Estimated by a model fitted to DFT

Within ML-estimated r²SCAN+rVV10, ZrTe(11-20) [P-6m2] deposited on Ti5Si3(0001) [P63/mcm] is found to have a work of separation per unit area of 2.8 J m⁻².

Within ML-estimated r²SCAN+rVV10, Pb(001) bonded to β-silicon nitride-type Si3N4(10−10) (remark: this method failed its lab check) is found to have an interface separation energy of 0.62 J m⁻².

Within ML-estimated r²SCAN+rVV10, ZrS3(001) [P21/m] deposited on TaRuSb(110) [F-43m] is found to have a work of separation per unit area of 1.51 J m⁻².

Within ML-estimated r²SCAN+rVV10, AlB2(10-11) [P6/mmm] deposited on SrCl2(111) [Fm-3m] (remark: this method failed a lab check: work of separation) is found to have a work of separation per unit area of 0.37 J m⁻².

Pm-3m HfRu(110) on Pm-3m LuMg(110) was studied in ML-estimated r²SCAN+rVV10, where its work of separation per unit area equals 3.31 J m⁻².

GeTe(100) [Fm-3m] deposited on TlBr(100) [Pm-3m] was studied in ML-estimated r²SCAN+rVV10, where its work of separation per unit area equals 0.23 J m⁻².

F-43m NiMnSb(111) on P63/mmc Sm(0001) was studied in ML-estimated r²SCAN+rVV10, where its work of separation per unit area equals 2.38 J m⁻².

PrPt2(111) [Fd-3m] deposited on V3Si(100) [Pm-3n] was studied in ML-estimated r²SCAN+rVV10, where its work of separation per unit area equals 3.66 J m⁻².

BaNbO3(100) [Pm-3m] deposited on VN(100) [Fm-3m] was studied in ML-estimated r²SCAN+rVV10, where its work of separation per unit area equals 2.83 J m⁻².

Be(0001) bonded to corundum-type In2O3(11−20) was studied in ML-estimated r²SCAN+rVV10 (remark: this method failed a lab check: a work of adhesion's change between two substrates), where its interface separation energy equals 2.17 J m⁻².

TiN(001) bonded to CeO2(111) was studied in ML-estimated r²SCAN+rVV10 (remark: this method failed a lab check: a work of adhesion's change between two substrates), where its interface separation energy equals 1.61 J m⁻².

Within ML-estimated r²SCAN+rVV10, Nb5Se4(110) [I4/m] deposited on Ba2NF(10-14) [R-3m] (remark: this method failed a lab check: work of separation) is found to have a work of separation per unit area of 1.11 J m⁻².

Fe2B(101) [I4/mcm] deposited on Ba2ZnN2(101) [I4/mmm] was studied in ML-estimated r²SCAN+rVV10 (remark: this method failed a lab check: work of separation), where its work of separation per unit area equals 0.38 J m⁻².

YRh2(111) [Fd-3m] deposited on SnTe(100) [Fm-3m] was studied in ML-estimated r²SCAN+rVV10 (remark: this method failed a lab check: work of separation), where its work of separation per unit area equals 2.71 J m⁻².

NiAs(10-11) [P63/mmc] deposited on ErSb(100) [Fm-3m] was studied in ML-estimated r²SCAN+rVV10, where its work of separation per unit area equals 1.62 J m⁻².

Mo3Ge(100) [Pm-3n] deposited on FeSi(100) [P213] was studied in ML-estimated r²SCAN+rVV10 (remark: this method failed a lab check: work of separation), where its work of separation per unit area equals 4.18 J m⁻².

InS(100) [Pnnm] deposited on PbTiO3(100) [Pm-3m] was studied in ML-estimated r²SCAN+rVV10, where its work of separation per unit area equals 0.64 J m⁻².

Within ML-estimated r²SCAN+rVV10, P-62m Pd2Si(0001) on Fdd2 PdF4(110) (remark: this method failed a lab check: work of separation) is found to have a work of separation per unit area of 3.32 J m⁻².

Nb4N5(100) [I4/m] deposited on SrAu2O4(112) [I41/a] was studied in ML-estimated r²SCAN+rVV10 (remark: this method failed a lab check: work of separation), where its work of separation per unit area equals 4.35 J m⁻².

Pm-3m RuAl(110) on Pm-3m Ni3Ge(100) was studied in ML-estimated r²SCAN+rVV10, where its work of separation per unit area equals 4.85 J m⁻².

Within ML-estimated r²SCAN+rVV10, V3Sb(111) [Pm-3n] deposited on Ir2P(111) [Fm-3m] is found to have a work of separation per unit area of 4.81 J m⁻².

Within ML-estimated r²SCAN+rVV10, NbP(101) [I41md] deposited on PbS(110) [Fm-3m] (remark: this method failed a lab check: work of separation) is found to have a work of separation per unit area of 1.42 J m⁻².

Within ML-estimated r²SCAN+rVV10, P4132 Ta3Al2C(100) on Im-3m Mo(100) is found to have a work of separation per unit area of 5.93 J m⁻².

Zr(10-11) [P63/mmc] deposited on Ni3Si(110) [Pm-3m] was studied in ML-estimated r²SCAN+rVV10, where its work of separation per unit area equals 4.69 J m⁻².

Within ML-estimated r²SCAN+rVV10, CdZnTe2(112) [P-4m2] [zincblende (110)] deposited on Ag2MoO4(110) [Fd-3m] is found to have a work of separation per unit area of 0.72 J m⁻².

Re(10-10) [P63/mmc] deposited on TaB2(10-11) [P6/mmm] was studied in ML-estimated r²SCAN+rVV10, where its work of separation per unit area equals 4.35 J m⁻².

I4/mcm Mo2B(101) on Ia-3 Y2O3(110) was studied in ML-estimated r²SCAN+rVV10 (remark: this method failed a lab check: work of separation), where its work of separation per unit area equals 2.37 J m⁻².

Ni3N(0001) [P6322] deposited on Co(111) [Fm-3m] was studied in ML-estimated r²SCAN+rVV10, where its work of separation per unit area equals 4.33 J m⁻².

TiAl(101) [P4/mmm] deposited on Ti(10-10) [P63/mmc] was studied in ML-estimated r²SCAN+rVV10, where its work of separation per unit area equals 3.9 J m⁻².

TiAl3(001) [I4/mmm] deposited on MgBr2(0001) [P-3m1] was studied in ML-estimated r²SCAN+rVV10 (remark: this method failed a lab check: work of separation), where its work of separation per unit area equals 0.37 J m⁻².

Pm-3m TaIr3(110) on Fm-3m InTe(111) was studied in ML-estimated r²SCAN+rVV10, where its work of separation per unit area equals 2.73 J m⁻².

Within ML-estimated r²SCAN+rVV10, CuZn(110) bonded to LiYF4(112) (remark: this method failed a lab check: a work of adhesion's change between two substrates) is found to have an interface separation energy of 0.36 J m⁻².